A fitted model's guesses (not simulated directly):

| Formula | Space group | Functional | Refractive index at 589 nm (across c) |
|---|---|---|---|
| Co2GdSbO6 | R3 | ML-r²SCAN shifted to the HSE06 gap | 2.08 |
| ZrMo2O8 (zirconium molybdate) | No. 164 | ML-r²SCAN+rVV10 shifted to the HSE06 gap | 2.10 |